Estimated by a model fitted to DFT

When a complex of Hf occupying one O site and an interstitial Cu atom at nearest-neighbour separation in monoclinic HfO2 in P21/c is calculated with ML-HSE06 (remark: shallow levels aren't counted), the energy of the +2/+1 transition above the valence band top is 3.49 eV.
We ran surrogate HSE06 on B on Si's site next to Bi on Si's site in 4H-SiC (remark: shallow levels aren't counted) and found that its E(0/-2) − E_VBM is 2.8 eV.
We ran surrogate HSE06 on a Ge atom occupying a Zr site next to a Zn atom occupying a Zr site in monoclinic ZrO2 (remark: shallow levels aren't counted) and found that its 0/-2 ionization level above the VBM is 1.36 eV.